Crystal; Symmetry; System; Method; Remark; Result
ScSi contact to ZnSe(001); -; -; ML-DFT (r2SCAN); -; areal energy density of the interface -0.75 J m⁻²
amorphous Al38La32Si25V5 oxide; -; -; an ML model of a learned potential; -; ρ 4.04 g/cc
Sc3CeTl4S8; No. 166; -; ML-hybrid DFT (HSE06); -; predicted band gap Eg 1.89 eV
Cu4ZnSn; P2/m; -; ML-DFT (r2SCAN); -; free-carrier plasma frequency 7.18 eV
Al0.8125In0.1875N/Ga0.625In0.375Sb heterojunction, strained to GaN (0001); -; -; ML-HSE06 + SOC; this method failed a lab check; barrier height for holes going from In0.1875Al0.8125N to In0.375Ga0.625Sb -2.27 eV
Ca3BRhO6; R-3c; -; ML-DFT (r2SCAN); -; mh* 3.8 m0
SnRb; No. 142; Sr-on-Rb substitution (Sr_Rb); ML-hybrid DFT (HSE06); further charges may be stable; charge-state transition level (0/-) referenced to the VBM 1.25 eV
amorphous SiO2/HfO2 with a mixed-oxide dipole layer (75% Ga, 25% Zr); -; -; ML-DFT (r2SCAN); "a learned potential made the glass; this method failed a lab check; the HfO2 is largely crystalline"; threshold-voltage change (ΔVTH) 0.078 V
VSn2NaO6; No. 14; -; ML-DFT (r2SCAN); -; bulk elastic modulus 142 GPa
SnAg2Th2Ca; No. 227; -; ML-DFT-PBEsol; -; electron-phonon resistivity at 300 K 75 μΩ cm
SrGe5O7; P-1; Na on Sr's site; ML-r2SCAN with HSE06 band edges; further charges may be stable; charge-state transition level (0/-) referenced to the VBM 0.59 eV
Mn8Li8Si7GeO48(221); No. 13; from the bulk band edges; ML-DFT (r2SCAN); -; ionization potential (IP) 7.46 eV
Al2InSb3; No. 9; antisite Sb on the Al sublattice (Sb_Al); ML-hybrid DFT (HSE06); further charges may be stable; charge-state transition level (+/0) referenced to the VBM 0.90 eV
Bi0.67As0.33 metallic glass; -; -; ML-r2SCAN+rVV10; a learned potential made the glass; energy of formation from the elements 0.04 eV per atom
Si0.78125Ge0.1875Sn0.03125/Ge0.125Si0.875 heterojunction, strained to Si0.75Ge0.25 (110); -; -; ML-HSE06 + SOC; this method failed a lab check; barrier height for holes going from Si0.78125Ge0.1875Sn0.03125 to Si0.875Ge0.125 0.15 eV
CdMg2As2; No. 14; -; ML-r2SCAN+rVV10; -; average LTC at 300 K excluding isotope scattering, from r2SCAN Boltzmann transport calculations 1.12 W/(m·K)
amorphous Co88Y12; -; -; ML-DFT (r2SCAN); a learned potential made the glass; energy of formation from the elements 0.04 eV per atom
In5Y3O8F8; No. 2; -; ML-r2SCAN+rVV10; -; bulk elastic modulus 144 GPa
Cr3NaB8; No. 191; -; ML-DFT (r2SCAN); -; modulus of rigidity (G) 142 GPa
film of RbCl(100) [Fm-3m] on Ca3PN(100) [Pm-3m]; -; -; ML-r2SCAN+rVV10; this method failed a lab check; separation work 0.46 J m⁻²
Er contact to ZnO(000-1); -; -; ML-DFT (r2SCAN); -; areal energy density of the interface -7.10 J m⁻²
CoCu5Ge2; No. 224; -; ML-DFT (r2SCAN); -; predicted band gap Eg 0.00 eV
Ga3Pt2Si; No. 224; -; ML-DFT (r2SCAN); -; modulus of rigidity (G) 24.3 GPa
Na2SO3; No. 14; -; ML-DD-r2SCANH with spin-orbit coupling; -; predicted band gap Eg 8.57 eV